Estimated by a model fitted to DFT

Beryllium hopping via vacancies in GeO2 in P42/mnm (rutile, on Ge's site, paired with a vacancy of Ge, charge -6) was studied in ML-predicted r2SCAN, where its hopping barrier for long-range diffusion equals 2.2 eV.